Estimated by a model fitted to DFT

α-Al2O3, Hf substituting for Al as a nearest neighbour of a single Te atom replacing O / ML-HSE06 / binding energy in the neutral charge state 0.63 eV
4H-SiC, first-neighbour pair formed by an extra O atom between lattice sites and Sb on the C sublattice / surrogate HSE06 (remark: shallow levels aren't counted) / ε(+3/+1) above the valence band maximum 0.21 eV
bixbyite In2O3, Ga_O-W_In pair / estimated HSE06 (remark: shallow levels aren't counted) / +8/+6 level, VBM-referenced 0.71 eV
wurtzite GaN (space group P63mc), nearest-neighbor pair of a Cl interstitial and Re at a Ga site / ML-estimated HSE06 / binding energy (Fermi level at the valence band's top) -1.29 eV
indium phosphide (space group F-43m, cubic), interstitial vanadium diffusion, zinc-blende, q = +1 / surrogate r2SCAN / migration barrier 0.99 eV
germanium, substitutional Zn on the Ge site in the first coordination shell of Mn at an interstitial site / surrogate HSE06 / binding energy when E_F lies at the valence band's top 1.46 eV
low quartz (SiO2), B on Si's site next to Fe on Si's site / ML-HSE06 (remark: shallow levels aren't counted) / distance of the 0/-1 level below the conduction band 5.49 eV
beta-Si3N4 (space group P63/m), Be on Si's site next to Be on Si's site / ML-estimated HSE06 / binding energy (Fermi level at mid-gap) -2.05 eV
monoclinic HfO2, first-neighbour pair formed by Co at an interstitial site and one Mg atom in place of a host Hf atom / ML-HSE06 (remark: shallow levels aren't counted) / +2/+1 level, VBM-referenced 0.13 eV
monoclinic ZrO2 (space group P21/c), interstitial N next to interstitial N / ML-HSE06 / reaction energy gain for N_i(0) + N_i(0) → N_i–N_i(0) 2.07 eV
cubic BAs (space group F-43m), F on As's site next to F on As's site / surrogate HSE06 (remark: shallow levels aren't counted) / transition level above valence band (0/-1) 1.47 eV
rutile SnO2, Ge_Sn-Fe_i complex / ML-estimated HSE06 (remark: shallow levels aren't counted) / energy of the +2/+1 transition above the valence band top 2 eV
zinc-blende AlAs, extra, interstitial Na atom beside a Sc atom occupying an Al site / surrogate HSE06 / binding energy at E_F = mid-gap 0.15 eV
GaAs (space group F-43m), interstitial Fe atoms in the 0 charge state, zinc-blende / ML-estimated r2SCAN / kinetic barrier to long-range diffusion 0.55 eV
2H-AlN, first-neighbour pair formed by the Sc_Al substitutional defect and Li at an interstitial site / ML-estimated HSE06 / energy released by the reaction Sc_Al(0) + Li_i(-1) → Sc_Al–Li_i(-1) 0.85 eV
HfZrO4 (space group Pc), Ge on the Zr site paired with a C atom at an interstitial site, an ordered alloy / ML-predicted HSE06 (remark: shallow levels aren't counted) / depth of the +2/0 level below the CBM 2.35 eV
diamond cubic Si (space group Fd-3m), Au on Si's site next to Pt on Si's site / ML-estimated HSE06 / complex binding energy for total charge +1 1.4 eV
zircon-type HfSiO4, nearest-neighbour pair of one S atom in place of a host O atom and the Cl-on-O substitution / estimated HSE06 / binding energy for E_F pinned at mid-gap 0.33 eV
β-Ga2O3, Nb on the Ga site next to a Ga vacancy / estimated HSE06 (remark: shallow levels aren't counted) / transition level for 0/-1 relative to the VBM 1.49 eV
h-BN (space group P63/mmc), W occupying one B site with interstitial K as its nearest neighbour / ML-estimated HSE06 / binding energy of the complex formed via W_B(-1) + K_i(+1) → W_B–K_i(0) 2.42 eV
SnO (space group P4/nmm), interstitial Nb atom in charge state +3, tetragonal / ML-estimated r2SCAN / kinetic barrier to long-range diffusion 1.14 eV
rutile TiO2, I on the O site paired with a O vacancy with charge +3 / estimated r2SCAN / energy barrier for diffusion (excluding formation) 2.02 eV
diamond, nearest-neighbour pair of As at a site normally held by C and Li on the C sublattice / surrogate HSE06 (remark: shallow levels aren't counted) / thermodynamic 0/-1 level above the valence band 3.04 eV
tetragonal SrTiO3 (space group I4/mcm), first-neighbour pair formed by one Se atom in place of a host O atom and the N interstitial / estimated HSE06 / binding energy for E_F pinned at the host's own trapped hole's level -0.75 eV